Ta<sub>4</sub>I(310) [I4/m, No. 87]
functional: ML-r2SCAN meta-GGA
WF: 3.83 eV